| Formula | Space group | Case | Functional | Remark | Result |
|---|---|---|---|---|---|
| Ba2Sr2SN2 | P-1 | - | ML-r2SCAN+rVV10 | - | shear modulus μ 18 GPa |
| Al3Zr on a-SiO2 | - | - | ML-r²SCAN | a learned potential made the glass | work of adhesion Wad for rigid separation 0.8 J/m2 |
| LaAl0.25Sc0.75O3/La0.5Bi0.5Lu0.5Y0.5O3 on SrTiO3(001) | - | - | an ML model of a dielectric-dependent hybrid + SOC | this method failed a lab check | conduction-band edge of the second layer above that of the first layer -1.5 eV |
| Pd16S7 (110) (I-43m)/ZrO2 (110) (Pca2_1), coincidence cell 3 | - | - | ML-r2SCAN+rVV10 | this method failed a lab check | work of separation W_sep 1.5 J/m2 |
| Li2VO(P2O7) | P4bm | - | ML-r2SCAN+U | - | me* 19 mₑ |
| Cs3Te2Se | C2/m | neutral Se vacancy, Se-rich | ML-r2SCAN+rVV10 | - | defect formation enthalpy ΔHf 1.1 eV |
| AgYCr4Se8 | F-43m, no. 216 | - | ML-HSE06 | - | estimated band gap Eg 1.3 eV |
| Ti2N (111) (anti-rutile type)–Ca (001) interface | - | - | ML-r2SCAN+rVV10 | this method failed a lab check | work of separation W_sep 1.4 J/m2 |
| SrFe6Se3O17 | P6_3/mmc, no. 194 | - | ML-r2SCAN+U and HSE06 | - | static dielectric constant 14 |
| TlZr on a-Al2O3 | - | - | ML-r²SCAN | a learned potential made the glass; this method failed a lab check | effective work function of the metal on the dielectric 3.9 eV |
| BaCu2Se2 (001) (Pnma)/Mg2SiO4 (010) (Pnma) | - | - | ML-r2SCAN+rVV10 | this method failed a lab check | work of separation W_sep 1.2 J/m2 |
| ScRh3/diamond (111) stack | - | - | ML-r²SCAN | - | areal energy density of the interface 3.1 J/m2 |
| Re (0001) (P6_3/mmc)/AlNbO4 (110) (C2/m) | - | - | ML-r2SCAN+rVV10 | this method failed a lab check | work of separation W_sep 1.5 J/m2 |
| titanium oxide sulfate (TiO(SO4)) | Pna2_1, no. 33 | - | ML-r²SCAN | without LO-TO splitting | highest optical phonon frequency at Γ 1265 cm-1 |
| Ir3V2 | Cmcm, no. 63 | - | ML-r2SCAN, from the Fermi surface | - | average plasma frequency 3.6 eV |
| BaSe3S4 | P3, no. 143 | - | ML-HSE06 with spin-orbit coupling where it matters, over all directions | - | me* 0.8 mₑ |
| amorphous Zn0.55Al0.24In0.21O1.23 | - | - | ML-r²SCAN | a learned potential made the glass | total dielectric constant (electronic + ionic) 12 |
| Na2TlGdCl6 | R-3, no. 148 | - | ML-r2SCAN+rVV10 | - | estimated band gap Eg 3.7 eV |
| Ba3Te2S | P-3m1 | at 300 K | ML-r2SCAN+rVV10 | - | kL (no isotope scattering) 4 W/mK |
| Dy3Sc3In5Ga5O24 | C2/c, no. 15 | - | ML-r²SCAN | - | static dielectric constant 17 |
| amorphous ZrGeOx (Zr:Ge = 81:19) | - | - | ML-r²SCAN | a learned potential made the glass | total dielectric constant (electronic + ionic) 20 |
| Yb2Cu(WO4)2(SeO3)2 | P-1, no. 2 | - | ML-r2SCAN and HSE06 | - | electronic contribution to the dielectric constant 3.7 |
| In0.375Al0.1875Ga0.4375As/Hg0.4375Cd0.4375Mg0.125S0.6875Se0.125Te0.1875 heterostructure on InP(001) | - | - | ML-HSE06 + SOC | this method failed a lab check | conduction-band edge of the second layer above that of the first layer -0.5 eV |
| Ti4CuP | P4/mcc, no. 124 | neutral vacant Ti site, Ti-rich | ML-r²SCAN | - | defect formation enthalpy ΔHf 2.7 eV |
| Ca2SnSiAs4 | I-4, no. 82 | vacant As site | ML-DD-RSH-CAM | further charges may be stable | trap level Et − Ev (+1/0) 0.9 eV |
| KCeNbO5(02-21) slab | R3, no. 146 | - | ML-r²SCAN | - | surface energy σ 0.8 J/m2 |
| C6H6N4O3Pb(10-1) slab | P2_1/c, no. 14 | - | ML-r2SCAN+rVV10 | - | surface energy σ 0.2 J/m2 |
| WSSe monolayer (S side down) in contact with Ru (10-11) | - | - | ML-r2SCAN+rVV10 | - | work of adhesion W_adh for rigid separation 1.6 J/m2 |
| AlSiGa5 | P4/mmm | (100) surface | ML-r²SCAN | - | surface energy σ 0.6 J/m2 |
| NbB on CdZnTe2(110) | - | - | ML-r2SCAN with HSE06 band edges | this method failed a lab check | electron injection barrier 0.5 eV |
| Al2Cu17Si2Pd10 | C2/m | - | ML-r²SCAN | - | Drude plasma energy ħΩ_p 4.8 eV |
| Li5Zn2N3 | R-3m, no. 166 | Ni substitutional on Li, in the growth that favours it most | ML-r2SCAN with HSE06 band edges | further charges may be stable | formation energy with the Fermi level at midgap 1.4 eV |